Properties predicted by machine learning

ML-r²SCAN+rVV10 run on Al1 Bi12 Rh4 [Im-3, No. 204] finished: bulk modulus B0 = 85 GPa
ML-HSE06 run on Ge1 O4 Tc1 [C2/m, No. 12], H_i center (remark: further charges may be stable) finished: charge-state transition level (0/+1) referenced to the VBM = 2.02 eV
ML-r²SCAN run on Ga1 O5 Sc1 Si1(100) slab [P-1, No. 2] finished: ionization energy = 7.44 eV
ML-r²SCAN+rVV10 run on monolayer ZrNCl in contact with PdBi2 finished: unrelaxed W_sep = 0.29 J m-2
ML-r²SCAN, quasi-harmonic to first order run on C1 Fe2 [Pbcn, No. 60] finished: mean linear thermal expansion coefficient at 300 K from r2SCAN = 9.2 ppm/°C
ML-r²SCAN with HSE06 band edges run on Ba3 O7 Ti2 [I4/mmm, No. 139], H_i center, under the most favorable growth conditions for the defect (remark: further charges may be stable) finished: formation energy ΔEf with the Fermi level at the center of the bandgap = 0.11 eV
ML-r²SCAN run on Cu1 Ta3 [Im-3m, No. 229] finished: plasma energy ħω_p = 5.62 eV
ML-r²SCAN+rVV10 with HSE06 band edges run on CuAl2(101) [I4/mcm]/GeO2(110) [P42/mnm] contact (remark: this method failed a lab check) finished: n-type barrier height = 0.30 eV
ML-r²SCAN+rVV10 run on Ba1 F12 Ge2 [P-1, No. 2] finished: bulk modulus B0 = 30.1 GPa
ML-r²SCAN run on Er1 P2 Ru1 [Cmcm, No. 63], Ru_P–P_Ru double antisite, charge: 0 finished: energy cost of swapping two nearby atoms = 2.75 eV
ML-r²SCAN run on CdAlON [Pmc21] finished: high-frequency dielectric constant ε∞ (r2SCAN) = 4.82
ML-r²SCAN run on Ag3 Ca1 Ge2 [C2/m, No. 12] finished: bulk modulus B0 = 73 GPa
ML-r²SCAN run on Be1 Ir1 O6 Ta1 [P42nm, No. 102] finished: mh = 3.7 m_e
ML-r²SCAN run on Co2 Hf3 Y2 [C2/m, No. 12] finished: plasma energy ħω_p = 2.23 eV
ML-r²SCAN+rVV10 run on CaNbS4 (2L) (remark: this method failed a lab check) finished: work of adhesion (Wad) = 0.331 J m-2
ML-r²SCAN run on amorphous (Al2O3)0.46(B2O3)0.153(CaO)0.258(SiO2)0.129 (remark: a learned potential made the glass) finished: static relative permittivity εr = 7.6